A fitted model's guesses for possibly hypothetical materials

interface of β-(InₓGa₁₋ₓ)₂O₃ (x = 0.125) with β-(AlₓGa₁₋ₓ)₂O₃ (x = 0.375), (2̄01) orientation, at the in-plane lattice constant of β-Al₁.₂₅In₀.₅Ga₀.₂₅O₃ by an ML model of a dielectric-dependent hybrid + spin-orbit coupling (remark: this method failed a lab check) → hole barrier from the first layer into the second 0.19 eV